Ba3BiAs (space group No. 14) by ML-r2SCAN and r2SCAN+rVV10 => electronic dielectric constant 9.4
Ba2NiMnClF7 (space group P21/m) by ML-hybrid DFT (HSE06) => electronic dielectric constant 2.54
MgV2O4 (space group No. 227) by ML-hybrid DFT (HSE06) => electronic dielectric constant 4.11
LaY3O6 (space group No. 15) by ML-hybrid DFT (HSE06) => electronic dielectric constant 3.67
Gd3AlO6 (space group Cmc21) by ML-r2SCAN and HSE06 => electronic dielectric constant 3.67
Ba3MgGe2O8 (space group No. 164) by ML-hybrid DFT (HSE06) => electronic dielectric constant 3.32
potassium monofluorophosphate (space group No. 62) by ML-DFT (r2SCAN) => electronic dielectric constant 2.17
Sr3TeS2 (space group No. 164) by ML-r2SCAN and r2SCAN+rVV10 => electronic dielectric constant 4.74
BaCuV2O7 (space group R-3m) by ML-r2SCAN and HSE06 => electronic dielectric constant 3.81
magnesium gallate (space group No. 14) by ML-DFT (r2SCAN) => electronic dielectric constant 3.14
LaYO2(O2) (space group No. 11) by ML-HSE06, on the structure from r2SCANh => electronic contribution to the relative permittivity at the HSE06 level 3.70
W2SeSO12 (space group No. 2) by ML-r2SCAN+U => electronic dielectric constant 4.52
Sr2TiO4 (space group P21/c) by ML-hybrid DFT (HSE06) => electronic dielectric constant 3.31
KPbCl3 (space group No. 2) by ML-hybrid DFT (HSE06) => electronic dielectric constant 3.20
bütschliite K2Ca(CO3)2 by ML-DFT (r2SCAN) => electronic dielectric constant 2.45
bismuth orthoborate (space group No. 1) by ML-HSE06, on the structure from r2SCAN => electronic dielectric constant 3.87
GaRhWO6 (space group No. 102) by ML-hybrid DFT (HSE06) => electronic dielectric constant 5.98
La24Nb2O41 (space group No. 16) by ML-DFT (r2SCAN) => electronic dielectric constant 4.20
GdSbS3 (space group No. 36) by ML-DFT (r2SCAN) => clamped-ion permittivity ε∞ computed with the r2SCAN functional 8.4
CsAgBrF (space group No. 11) by ML-hybrid DFT (HSE06) => electronic dielectric constant 2.95
LiLu3Mg2Al10S22 (space group No. 2) by ML-r2SCAN and HSE06 => electronic dielectric constant 4.70
CaGeSeO6 (space group P-6c2) by ML-hybrid DFT (HSE06) => electronic dielectric constant 3.28
Ba3BiAs3 (space group No. 6) by ML-DFT (r2SCAN) => clamped-ion permittivity ε∞ computed with the r2SCAN functional 10.7
RbLi2Ga2(AlO3)3 (space group P2/c) by ML-hybrid DFT (HSE06) => electronic dielectric constant 2.83